Estimated by a model fitted to DFT

ML-predicted r²SCAN+rVV10 run on tetragonal Mo5Ge3(101)/tetragonal TiAl3(112) stack finished: work of separation = 3.4 J/m²
ML-predicted r²SCAN+rVV10 run on I4/mmm Dy2O2Te(101) on R-3m RbLaS2(0001) finished: work of separation = 0.4 J/m²
ML-predicted r²SCAN+rVV10 run on cubic CsPbBr3(100)/tetragonal Cu2CdSiTe4(001) stack finished: work of separation = 0.4 J/m²
ML-predicted r²SCAN+rVV10 run on AlB2-type ThNi2(10-11)/tetragonal Sr2Nb5O9(001) stack finished: work of separation = 1.7 J/m²
ML-predicted r²SCAN+rVV10 run on antifluorite Ir2P(111)/cubic YIr2(111) stack finished: work of separation = 3.6 J/m²
ML-predicted r²SCAN+rVV10 run on Pnma SrNbO3(100) on P-4m2 CdZnTe2(100) [zincblende (110)] (remark: this method failed a lab check: work of separation) finished: work of separation = 1 J/m²
ML-predicted r²SCAN+rVV10 run on cubic HoTl(100)/bcc V(100) stack finished: work of separation = 3.2 J/m²
ML-predicted r²SCAN+rVV10 run on hexagonal Ta2AlC(0001)/cubic YSe(100) stack finished: work of separation = 2.2 J/m²
ML-predicted r²SCAN+rVV10 run on Cmmm Ta5B6(010) on Fm-3m Co2MnSi(111) finished: work of separation = 5.5 J/m²
ML-predicted r²SCAN+rVV10 run on C15 PrMg2(111)/anti-Ruddlesden-Popper Ca4P2O(001) stack (remark: this method failed a lab check: work of separation) finished: work of separation = 1.1 J/m²
ML-predicted r²SCAN+rVV10 run on cubic HfW2(100)/tetragonal TaAs(001) stack finished: work of separation = 4.9 J/m²
ML-predicted r²SCAN+rVV10 run on orthorhombic YSi(001)/trigonal IrGe4(0001) stack finished: work of separation = 2.3 J/m²
ML-predicted r²SCAN+rVV10 run on rhombohedral RbNdSe2(10-14)/cubic Li2Te(110) stack finished: work of separation = 0.5 J/m²
ML-predicted r²SCAN+rVV10 run on L12 VRh3(111)/hexagonal BaAgP(0001) stack (remark: this method failed a lab check: work of separation) finished: work of separation = 1 J/m²
ML-predicted r²SCAN+rVV10 run on tetragonal Ir3Si(001)/cubic TiIr3(100) stack finished: work of separation = 7.2 J/m²
ML-predicted r²SCAN+rVV10 run on R-3 BiI3(0001) on R-3m KLaO2(0001) finished: work of separation = 0.3 J/m²